Approximate values from a learned model for real and hypothetical materials (not simulated directly)

Task: estimate the ML-DFT (r2SCAN) result for hexagonal La₂NbRh₃Be₁₂ [P6/mmm].
Answer: ρ(300 K) 25.6 micro-ohm cm

Task: estimate the ML-DFT (r2SCAN) result for orthorhombic BaC₈H [Amm2].
Answer: ρ(300 K) 9.9 micro-ohm cm

Q: What does ML-DFT (r2SCAN) give for orthorhombic Zr₅Ga₃C [Pbam]?
A: The ρ(300 K) is 157 micro-ohm cm.

Task: estimate the ML-DFT (r2SCAN) result for rhombohedral CaPrAu₅N₇ [R3̄c].
Answer: ρ(300 K) 73 micro-ohm cm